Estimates for ideal, clean interfaces

When Pm-3n Mo3Ge(100) on P63/mmc ZrNi3(10-11) is calculated with ML-r²SCAN+rVV10, the work of interfacial separation is 4.93 J/m². When samarium(0001) [P63/mmc] with a tantalum(110) [Im-3m] overlayer is calculated with ML-r²SCAN+rVV10, the work of interfacial separation is 3.11 J/m². When Fm-3m GdSb(100) on P21/m ZrTe3(001) is calculated with ML-r²SCAN+rVV10, the work of interfacial separation is 0.97 J/m². When indium monotelluride (100) [Fm-3m] with a palladium(111) [Fm-3m] overlayer is calculated with ML-r²SCAN+rVV10, the work of interfacial separation is 2.14 J/m². We ran ML-r²SCAN+rVV10 on magnesium ditelluride (100) [Pa-3] with a silica(110) [I-42d] overlayer and found that its work of interfacial separation is 1.44 J/m². When B13C2(01-15) [R-3m] with a cadmium(10-10) [P63/mmc] overlayer is calculated with ML-r²SCAN+rVV10, the work of interfacial separation is 1.91 J/m². We ran ML-r²SCAN+rVV10 on potassium zinc fluoride (100) [Pm-3m] with a rubidium fluoride (100) [Fm-3m] overlayer and found that its work of interfacial separation is 1.35 J/m². We ran ML-r²SCAN+rVV10 on magnesium metavanadate (001) [C2/m] with a platinum(110) [Fm-3m] overlayer (remark: this method failed a lab check: work of separation) and found that its work of interfacial separation is 1.18 J/m². We ran ML-r²SCAN+rVV10 on beryllium telluride (110) [F-43m] with a titanium hydride (101) [I4/mmm] overlayer (remark: this method failed a lab check: work of separation) and found that its work of interfacial separation is 0.54 J/m². When AgScSe2(10-10) [P-3m1] with a Ru5Si3(100) [Pbam] overlayer is calculated with ML-r²SCAN+rVV10 (remark: this method failed a lab check: work of separation), the work of interfacial separation is 2.35 J/m². When cesium(110) [Im-3m] with a nickel disilicide (110) [Fm-3m] overlayer is calculated with ML-r²SCAN+rVV10, the work of interfacial separation is 0.93 J/m². We ran ML-r²SCAN+rVV10 on cadmium selenide (11-20) [P63mc] with a molybdenum disilicide (001) [I4/mmm] overlayer (remark: this method failed a lab check: work of separation) and found that its work of interfacial separation is 0.93 J/m². When P63cm GdInO3(10-10) on Pm-3m BaSnO3(100) is calculated with ML-r²SCAN+rVV10, the work of interfacial separation is 1.83 J/m². We ran ML-r²SCAN+rVV10 on diiridium phosphide (110) [Fm-3m] with a cadmium(10-10) [P63/mmc] overlayer and found that its work of interfacial separation is 2.44 J/m². When P6/mmm ThNi2(0001) on Pm-3m YbPd(111) is calculated with ML-r²SCAN+rVV10, the work of interfacial separation is 3.36 J/m². We ran ML-r²SCAN+rVV10 on scandium antimonide (100) [Fm-3m] with a V3Sb(110) [Pm-3n] overlayer and found that its work of interfacial separation is 2.62 J/m². When SrZn2As2(0001) [P-3m1] with a praseodymium(0001) [P63/mmc] overlayer is calculated with ML-r²SCAN+rVV10 (remark: this method failed a lab check: work of separation), the work of interfacial separation is 2 J/m². When ZrRu(100) [Pm-3m] with a nickel diantimonide (010) [Pnnm] overlayer is calculated with ML-r²SCAN+rVV10, the work of interfacial separation is 2.98 J/m². We ran ML-r²SCAN+rVV10 on P-1 HfZrO4(110) [baddeleyite (110)] on Fm-3m KF(100) and found that its work of interfacial separation is 0.84 J/m². We ran ML-r²SCAN+rVV10 on SrNbO3(101) [Pnma] with a tantalum nitride (10-10) [P-6m2] overlayer and found that its work of interfacial separation is 2.35 J/m². When Ca4P2O(001) [I4/mmm] with a gold(100) [Fm-3m] overlayer is calculated with ML-r²SCAN+rVV10 (remark: this method failed a lab check: work of separation), the work of interfacial separation is 1.46 J/m². We ran ML-r²SCAN+rVV10 on P63/mcm Hf5Ge3(10-10) on Fm-3m Yb(110) and found that its work of interfacial separation is 2.02 J/m². We ran ML-r²SCAN+rVV10 on P21/m Nb2Se3(10-1) on I4/mmm Nd2O2Te(103) (remark: this method failed a lab check: work of separation) and found that its work of interfacial separation is 0.65 J/m². When yttrium sesquicarbide (100) [I-43d] with a SrPd2(100) [Fd-3m] overlayer is calculated with ML-r²SCAN+rVV10, the work of interfacial separation is 2.71 J/m². We ran ML-r²SCAN+rVV10 on magnesium fluoride (110) [P42/mnm] with a scandium monogermanide (111) [Cmcm] overlayer (remark: this method failed a lab check: work of separation) and found that its work of interfacial separation is 0.59 J/m². We ran ML-r²SCAN+rVV10 on dicalcium germanide (100) [Pnma] with a titanium disilicide (010) [Cmcm] overlayer (remark: this method failed a lab check: work of separation) and found that its work of interfacial separation is 1.28 J/m². When Co2MnSi(110) [Fm-3m] with a ZrIr3(110) [Pm-3m] overlayer is calculated with ML-r²SCAN+rVV10, the work of interfacial separation is 5.12 J/m². We ran ML-r²SCAN+rVV10 on Sm2O2Te(101) [I4/mmm] with a lanthanum oxytelluride (101) [I4/mmm] overlayer and found that its work of interfacial separation is 1.75 J/m². We ran ML-r²SCAN+rVV10 on P6222 NbSi2(0001) on P63/mmc CuS(0001) and found that its work of interfacial separation is 2.05 J/m². When Pm-3m Ti3AlC(100) on R3m InSe(0001) is calculated with ML-r²SCAN+rVV10 (remark: this method failed a lab check: work of separation), the work of interfacial separation is 1.67 J/m². When AgMg(110) deposited on Ti-terminated Ti2GaC(0001) is calculated with ML-r²SCAN+rVV10 (remark: this method has passed no lab check, and failed one on pairs that react), the work of separation (WoS) is 3.14 J/m². When hafnium triselenide (10-1) [P21/m] with a HfMo2(110) [Fd-3m] overlayer is calculated with ML-r²SCAN+rVV10 (remark: this method failed a lab check: work of separation), the work of interfacial separation is 3.25 J/m².